ML-r2SCAN+rVV10 gives Sn2LaSe3 (space group P-3m1) an intraband plasma frequency of 2.72 eV. ML-r2SCAN+rVV10 predicts that Ga(010) in contact with MgWO$_4$($\bar{1}$11) (remark: this method failed a lab check) has a work of interfacial separation per unit area of 0.64 J/m². ML-r2SCAN with HSE06 band edges gives a Pd$_3$Si$_2$ contact on β-Ga$_2$O$_3$(100) (remark: this method failed a lab check) a Schottky barrier to the conduction band of 0.46 eV. ML-DD-RSH-CAM with spin-orbit coupling predicts that monoclinic Sn$_3$Se$_2$S (space group No. 9) has an estimated VBM–CBM gap of 1.03 eV. ML-r²SCAN predicts that the (110) face of tetragonal Hf$_3$Au$_4$Sn$_4$ (space group No. 121) has an E$_{vac}$ − E$_{VBM}$ of 4.45 eV. ML-r2SCAN with HSE06 band edges gives F$_{Se}$ in tetragonal Ag$_2$BeGeSe$_4$ (space group No. 82) (remark: further charges may be stable) an E(+/0) - E$_{VBM}$ of 0.63 eV. ML-r2SCAN+rVV10 gives amorphous B$_2$O$_3$-ZrO$_2$-CaO (28.8 mol% ZrO$_2$ and 27.3 mol% CaO, balance B$_2$O$_3$) (remark: a learned potential made the glass) a formation energy of -2.97 eV atom⁻¹. ML-DD-RSH-CAM predicts that Li$_{Mg}$ in orthorhombic Cu$_2$MgSiSe$_2$S$_2$ (space group No. 42) (remark: further charges may be stable) has an E(0/-) - E$_{VBM}$ of 0.29 eV. ML-r2SCAN+rVV10 with HSE06 band edges gives a film of anti-K2NiF4-type Ca$_4$Bi$_2$O(001) on tetragonal TeO$_2$(100) a valence band discontinuity ΔE$_v$ (positive if higher in Ca$_4$Bi$_2$O) of 3.57 eV. ML-r2SCAN with hybrid band edges gives a-YBO$_3$ in contact with GaN (remark: a learned potential made the glass; this method failed a lab check) a conduction band discontinuity (barrier for electrons) of 2.70 eV. ML-r²SCAN gives rhombohedral SrAg$_6$Al$_{12}$ (space group No. 166) an estimated VBM–CBM gap of 0.00 eV. ML-r²SCAN predicts that a crystalline ZrMn gate electrode on a-ZrO$_2$ (remark: a learned potential made the glass; this method failed a lab check) has an EWF of 3.60 eV.